Formula & Theory & Remark & Threshold voltage shift ΔV$_{th}$ [V] \\
\hline
amorphous SiO$_2$–HfO$_2$ dielectric stack incorporating a layer of Sc–Ac–O with cation fractions of 75% Sc and 25% Ac & ML-DFT-r2SCAN & a learned potential made the glass; this method failed a lab check; the HfO2 is largely crystalline & -0.29 \\
amorphous SiO$_2$–HfO$_2$ dielectric stack incorporating a layer of Li–Cs–O with cation fractions of 50% Li and 50% Cs & ML-DFT-r2SCAN & a learned potential made the glass; this method failed a lab check; the HfO2 is largely crystalline & -1.72 \\
amorphous SiO$_2$–HfO$_2$ dielectric stack incorporating an interlayer of promethium oxide & ML-DFT-r2SCAN & a learned potential made the glass; this method failed a lab check; the HfO2 is largely crystalline & -0.55 \\
amorphous SiO$_2$–HfO$_2$ dielectric stack incorporating a layer of Mg–Sr–O with cation fractions of 50% Mg and 50% Sr & ML-DFT-r2SCAN & a learned potential made the glass; this method failed a lab check; the HfO2 is largely crystalline & -0.82 \\
amorphous SiO$_2$–HfO$_2$ dielectric stack incorporating a layer of Nb–Sn–O with cation fractions of 50% Nb and 50% Sn & ML-DFT-r2SCAN & a learned potential made the glass; this method failed a lab check; the HfO2 is largely crystalline & -0.16 \\
amorphous SiO$_2$–HfO$_2$ dielectric stack incorporating a layer of Tc–Tl–O with cation fractions of 75% Tc and 25% Tl & ML-DFT-r2SCAN & a learned potential made the glass; this method failed a lab check; the HfO2 is largely crystalline & -0.55 \\
amorphous SiO$_2$–HfO$_2$ dielectric stack incorporating a layer of C–Gd–O with cation fractions of 50% C and 50% Gd & ML-DFT-r2SCAN & a learned potential made the glass; this method failed a lab check; the HfO2 is largely crystalline & -0.48 \\
amorphous SiO$_2$–HfO$_2$ dielectric stack incorporating a layer of Tb–La–O with cation fractions of 75% Tb and 25% La & ML-DFT-r2SCAN & a learned potential made the glass; this method failed a lab check; the HfO2 is largely crystalline & -0.48 \\
amorphous SiO2/HfO2 with an oxide layer of 50% Ac and 50% Y & ML-DFT-r2SCAN & a learned potential made the glass; this method failed a lab check; the HfO2 is largely crystalline & -0.52 \\
amorphous SiO$_2$–HfO$_2$ dielectric stack incorporating a layer of Gd–Ga–O with cation fractions of 75% Gd and 25% Ga & ML-DFT-r2SCAN & a learned potential made the glass; this method failed a lab check; the HfO2 is largely crystalline & -0.35 \\
a-SiO$_2$/a-HfO$_2$ interface with Al–Zr oxide interlayer (cation ratio 50:50, total cation dose 3.6×10¹⁴ cm⁻²) & ML-DFT-r2SCAN & a learned potential made the glass; this method failed a lab check; the HfO2 is largely crystalline & 0.04 \\
amorphous SiO$_2$–HfO$_2$ dielectric stack incorporating a layer of Na–Dy–O with cation fractions of 75% Na and 25% Dy & ML-DFT-r2SCAN & a learned potential made the glass; this method failed a lab check; the HfO2 is largely crystalline & -1.35 \\
amorphous SiO$_2$–HfO$_2$ dielectric stack incorporating a layer of Ac–Eu–O with cation fractions of 75% Ac and 25% Eu & ML-DFT-r2SCAN & a learned potential made the glass; this method failed a lab check; the HfO2 is largely crystalline & -0.59 \\
amorphous SiO2/HfO2 with an oxide layer of 50% B and 50% Ta & ML-DFT-r2SCAN & a learned potential made the glass; this method failed a lab check; the HfO2 is largely crystalline & -0.22 \\
amorphous SiO2/HfO2 with an oxide layer of 75% Sr and 25% Zr & ML-DFT-r2SCAN & a learned potential made the glass; this method failed a lab check; the HfO2 is largely crystalline & -0.95 \\
amorphous SiO$_2$–HfO$_2$ dielectric stack incorporating a layer of Ac–Sc–O with cation fractions of 50% Ac and 50% Sc & ML-DFT-r2SCAN & a learned potential made the glass; this method failed a lab check; the HfO2 is largely crystalline & -0.41 \\
a-SiO$_2$/a-HfO$_2$ interface with Ce–Gd oxide interlayer (cation ratio 50:50, total cation dose 10.9×10¹⁴ cm⁻²) & ML-DFT-r2SCAN & a learned potential made the glass; this method failed a lab check; the HfO2 is largely crystalline & -0.47 \\
amorphous SiO$_2$–HfO$_2$ dielectric stack incorporating a layer of Rb–Ce–O with cation fractions of 75% Rb and 25% Ce & ML-DFT-r2SCAN & a learned potential made the glass; this method failed a lab check; the HfO2 is largely crystalline & -1.56 \\
amorphous SiO2/HfO2 with an oxide layer of 75% Tl and 25% Th & ML-DFT-r2SCAN & a learned potential made the glass; this method failed a lab check; the HfO2 is largely crystalline & -0.96 \\
amorphous SiO$_2$–HfO$_2$ dielectric stack incorporating a layer of Ga–Gd–O with cation fractions of 75% Ga and 25% Gd & ML-DFT-r2SCAN & a learned potential made the glass; this method failed a lab check; the HfO2 is largely crystalline & -0.06 \\
a-SiO$_2$/a-HfO$_2$ interface with Al–La oxide interlayer (cation ratio 50:50, total cation dose 10.9×10¹⁴ cm⁻²) & ML-DFT-r2SCAN & a learned potential made the glass; this method failed a lab check; the HfO2 is largely crystalline & -0.35 \\
amorphous SiO2/HfO2 with an oxide layer of 75% Ti and 25% Zr & ML-DFT-r2SCAN & a learned potential made the glass; this method failed a lab check; the HfO2 is largely crystalline & -0.07 \\
amorphous SiO$_2$–HfO$_2$ dielectric stack incorporating a layer of Ac–Na–O with cation fractions of 75% Ac and 25% Na & ML-DFT-r2SCAN & a learned potential made the glass; this method failed a lab check; the HfO2 is largely crystalline & -0.92 \\
amorphous SiO$_2$–HfO$_2$ dielectric stack incorporating a layer of Gd–Be–O with cation fractions of 50% Gd and 50% Be & ML-DFT-r2SCAN & a learned potential made the glass; this method failed a lab check; the HfO2 is largely crystalline & -0.24 \\
amorphous SiO2/HfO2 with an oxide layer of 75% Nb and 25% V & ML-DFT-r2SCAN & a learned potential made the glass; this method failed a lab check; the HfO2 is largely crystalline & -0.28 \\
amorphous SiO2/HfO2 with an oxide layer of 50% Ca and 50% Mo & ML-DFT-r2SCAN & a learned potential made the glass; this method failed a lab check; the HfO2 is largely crystalline & -0.52 \\
amorphous SiO$_2$–HfO$_2$ dielectric stack incorporating a layer of In–Cs–O with cation fractions of 75% In and 25% Cs & ML-DFT-r2SCAN & a learned potential made the glass; this method failed a lab check; the HfO2 is largely crystalline & -0.74 \\
amorphous SiO$_2$–HfO$_2$ dielectric stack incorporating a layer of Gd–Eu–O with cation fractions of 75% Gd and 25% Eu & ML-DFT-r2SCAN & a learned potential made the glass; this method failed a lab check; the HfO2 is largely crystalline & -0.45 \\
amorphous SiO2/HfO2 with an oxide layer of 75% Ge and 25% Ga & ML-DFT-r2SCAN & a learned potential made the glass; this method failed a lab check; the HfO2 is largely crystalline & -0.01 \\
amorphous SiO$_2$–HfO$_2$ dielectric stack incorporating a layer of La–Tl–O with cation fractions of 75% La and 25% Tl & ML-DFT-r2SCAN & a learned potential made the glass; this method failed a lab check; the HfO2 is largely crystalline & -0.79 \\
amorphous SiO$_2$–HfO$_2$ dielectric stack incorporating a layer of Cs–Nd–O with cation fractions of 75% Cs and 25% Nd & ML-DFT-r2SCAN & a learned potential made the glass; this method failed a lab check; the HfO2 is largely crystalline & -1.83 \\
amorphous SiO2/HfO2 with an oxide layer of 75% Zr and 25% Ba & ML-DFT-r2SCAN & a learned potential made the glass; this method failed a lab check; the HfO2 is largely crystalline & -0.53 \\